A fitted model's guesses for materials that may not exist (not calculations):

1. YRh2PtB (P4/mmm): ML-r2SCAN meta-GGA lowest plasmon 13.1 eV
2. La$_{3}$Y$_{2}$Mg$_{2}$Ru (Pm): ML-r2SCAN meta-GGA lowest plasmon 11.1 eV